Surrogate-model predictions

bulk 2H-WSe₂ (No. 194), indium diffusing interstitially, q = +1
functional: estimated r²SCAN
migration barrier: 1.38 eV

SrTiO3 (I4/mcm), Ni migration by the interstitial mechanism, tetragonal, charge +2
functional: ML-predicted r²SCAN
migration barrier: 2.06 eV

CaF2 (Fm-3m), Ga migration by the interstitial mechanism, fluorite-type, charge +3
functional: ML-estimated r²SCAN
migration barrier: 1.92 eV

rhombohedral LiTaO₃ (No. 161), tin diffusing interstitially, q = +2
functional: surrogate HSE06
migration barrier: 1.71 eV

GaSb, diffusion of gallium-site silicon via gallium vacancies, q = -1
functional: ML-predicted HSE06
migration barrier: 1.82 eV

bixbyite In₂O₃ (No. 206), carbon diffusing interstitially, q = +4
functional: ML-estimated HSE06
migration barrier: 1.75 eV

Au, diffusion of gold-site sulfur via gold vacancies
functional: ML-r²SCAN
migration barrier: 0.19 eV

monoclinic ZrO₂ (No. 14), diffusion of oxygen-site chlorine via oxygen vacancies, q = -1
functional: surrogate r²SCAN
migration barrier: 2.87 eV

SiC (P63mc), Ru migration by the vacancy mechanism, 4H, on Si's site, paired with a vacancy of Si, charge 0
functional: ML-HSE06
migration barrier: 4.83 eV

zircon-type ZrSiO₄ (No. 141), platinum diffusing interstitially, q = 0
functional: ML-estimated r²SCAN
migration barrier: 0.63 eV

La2O3 (P-3m1), As migration by the interstitial mechanism, hexagonal, charge +1
functional: ML-r²SCAN
migration barrier: 0.97 eV

Ge, diffusion of germanium-site molybdenum via germanium vacancies, q = 0
functional: estimated HSE06
migration barrier: 1.71 eV